Estimates, from a fitted model

Meanwhile, the ML-estimated lattice constant c of CsCd(PO2)3 (R3) is 7.95 Å. Meanwhile, the ML-estimated lattice constant c of Y2Mn3Cu9P7 (P-6) is 2.872 Å.